1. Zr$_2$GeO$_6$ [Pca2$_1$, No. 29]: ML-HSE06 predicted band gap 5.4 eV
2. KAgO2 [Cmcm]: ML-HSE06 predicted band gap 2.7 eV
3. SrTa2Al2Co2O12 [I-4m2]: ML-HSE06 predicted band gap 3.4 eV
4. BaCaMgNbO$_6$ [F$\bar{4}$3m, No. 216]: ML-HSE06 predicted band gap 0.0 eV